Ag3Pd2Pt6YZn16 in P3; ML-r²SCAN, quasi-harmonic to first order; α_V/3 at 300 K (r2SCAN): 14.7 ppm/K
Au5CdSb in P4/mmm; ML-r²SCAN; plasma frequency ω_p: 7.02 eV
amorphous Te-Ge-Sn-S (22 at.% Ge, 22 at.% Sn and 15 at.% S, balance Te); ML-r²SCAN+rVV10 (remark: a learned potential made the glass); formation energy per atom: -0.11 eV per atom
a-SiO2/a-HfO2 interface with Ti–Ag oxide interlayer (cation ratio 75:25); ML-r²SCAN (remark: a learned potential made the glass; this method failed a lab check; the HfO2 is largely crystalline); V_t shift: -0.377 V